Estimates from a network trained on simulations (not calculations):

| Formula | Theory | Remark | VBO (In₀.₆₂₅Ga₀.₃₇₅As₀.₅₆₂₅P₀.₄₃₇₅ relative to In₀.₅Al₀.₅As₀.₇₅P₀.₂₅) [eV] |
|---|---|---|---|
| In₀.₆₂₅Ga₀.₃₇₅As₀.₅₆₂₅P₀.₄₃₇₅/In₀.₅Al₀.₅As₀.₇₅P₀.₂₅ (substrate: ZnTe(110)) | ML-HSE06+SOC | this method failed a lab check | 0.17 |